Q: What does ML-r2SCAN give for the (001) surface of Sr4Th3Sb2TeCl9 in P21/m?
A: The adsorption energy E$_{ads}$ of C at the r2SCAN level is 4.05 eV.

Q: What does an ML model of a dielectric-dependent hybrid with spin–orbit coupling give for a BaSn$_{x}$Ge$_{1-x}$O$_{3}$ (x = 0.5)/potassium tantalate heterostructure, coherently strained to (001)-oriented SrHfO$_{3}$ (remark: this method failed a lab check)?
A: The ΔE$_{c}$ (KTaO$_{3}$ relative to BaSn$_{0.5}$Ge$_{0.5}$O$_{3}$) is 1.70 eV.

Q: What does ML-r2SCAN+rVV10 give for C22H18Cu4I4B4S2 in P-1?
A: The m$_{h}$ is 5.8 m0.

Q: What does ML-r2SCAN give for trigonal BiAcLiH in P3m1?
A: The effective mass of electrons is 0.40 m0.

Task: estimate the ML-r2SCAN result for rhombohedral Co$_{3}$TaB$_{2}$ in R$\bar{3}$m.
Answer: formation energy -0.37 eV per atom

Q: What does ML-r2SCAN give for monoclinic Cu$_{2}$Zn$_{3}$Li$_{2}$(100) in C2/m?
A: The work function φ is 3.28 eV.

Q: What does ML-r2SCAN give for a neutral Co vacancy in U3Co9Ir4 in I4/mmm (Co-rich)?
A: The E$_{form}$ is 1.09 eV.

Task: estimate the ML-HSE06 with spin–orbit coupling result for an In$_{x}$Ga$_{1-x}$P (x = 0.0625)/GaAs$_{1-x}$P$_{x}$ (x = 0.4375) heterostructure, coherently strained to (001)-oriented In$_{0.0625}$Al$_{0.9375}$P (remark: this method failed a lab check).
Answer: ΔE$_{v}$ (In$_{0.0625}$Ga$_{0.9375}$P relative to GaAs$_{0.5625}$P$_{0.4375}$) -0.36 eV